Surrogate-model predictions

## α-quartz SiO2, Li–O defect pair (Li_i–O_i)
ML-predicted HSE06 results
association energy (energy cost of separating the pair) for neutral defects: 4.97 eV

## monoclinic HfO2, Cu–H defect pair (Cu_i–H_i)
ML-predicted HSE06 results
association energy (energy cost of separating the pair) for Cu_i^{••} + H_i^{•} ⇌ (Cu_i–H_i)^{•••}: -0.32 eV

## monoclinic ordered Hf0.5Zr0.5O2 (#7), Cu–Si defect pair (Cu_Hf–Si_Hf), ordered alloy
surrogate HSE06 results
association energy (energy cost of separating the pair) for Cu_Hf′′′ + Si_Hf′′ ⇌ (Cu_Hf–Si_Hf)′′′′′: -0.2 eV

## zinc blende SiC, S–S defect pair (S_C–S_C)
estimated HSE06 results
association energy (energy cost of separating the pair) for S_C^{••} + S_C^{••} ⇌ (S_C–S_C)^{••••}: -1.85 eV

## zinc-blende CdTe (F-43m), Cl on Te's site next to O on Te's site
surrogate HSE06 results
association energy (energy cost of separating the pair) for Fermi level at the valence band maximum: 0.2 eV

## monoclinic Ga2O3, N–Na defect pair (N_i–Na_i)
estimated HSE06 results
association energy (energy cost of separating the pair) for N_i^{×} + Na_i^{•} ⇌ (N_i–Na_i)^{•}: 0.24 eV

## AlN, H–K defect pair (H_i–K_i)
ML-predicted HSE06 results
association energy (energy cost of separating the pair) for H_i′ + K_i^{•} ⇌ (H_i–K_i)^{×}: 0.95 eV

## 2H-WS2 (P63/mmc), Lu on W's site next to O on S's site
ML-predicted HSE06 results
association energy (energy cost of separating the pair) for Lu_W′ + O_S^{×} ⇌ (Lu_W–O_S)′: 0.66 eV

## Si, Cl–Cu defect pair (Cl_i–Cu_i)
estimated HSE06 results
association energy (energy cost of separating the pair) for neutral defects: 0.88 eV

## wurtzite GaN (P63mc), Sb on Ga's site next to Zn on Ga's site
ML-predicted HSE06 results
association energy (energy cost of separating the pair) for Fermi level at the conduction band minimum: 0.94 eV

## zinc-blende GaAs (F-43m), B on Ga's site next to S on As's site
estimated HSE06 results
association energy (energy cost of separating the pair) for B_Ga^{×} + S_As^{•} ⇌ (B_Ga–S_As)^{•}: -0.27 eV

## sapphire (Al2O3), Ga–Cl defect pair (Ga_Al–Cl_i)
surrogate HSE06 results
association energy (energy cost of separating the pair) for Ga_Al′′ + Cl_i′ ⇌ (Ga_Al–Cl_i)′′′: 0.18 eV